Estimates for ideal, clean interfaces

ML-predicted r2SCAN+rVV10 run on Co(0001)–AlPO4(10−12) interface (remark: this method failed a lab check: a work of adhesion's change between two substrates) finished: work of separation = 1.14 J/m²
ML-predicted r2SCAN+rVV10 run on I4/mcm V5Si3(110) on P-6m2 MoP(10-10) finished: work of separation = 4.3 J/m²
ML-predicted r2SCAN+rVV10 run on orthorhombic Ag3Sn(001)/orthorhombic TlF3(010) (remark: this method failed a lab check: work of separation) finished: work of separation = 2.29 J/m²
ML-predicted r2SCAN+rVV10 run on tetragonal Sn(110)/cubic LuS(100) finished: work of separation = 1.24 J/m²
ML-predicted r2SCAN+rVV10 run on F-43m AlP(110) on P6/mmm Li3N(10-10) finished: work of separation = 1.57 J/m²
ML-predicted r2SCAN+rVV10 run on B35 CoSn(10-10)/cubic VN(100) finished: work of separation = 1.83 J/m²